crystal  space group  case  theory  lattice thermal conductivity at a grain size of 100 nm [W/mK]
CdAl2Se4  I-4  at 300 K  ML-r2SCAN+rVV10  2.4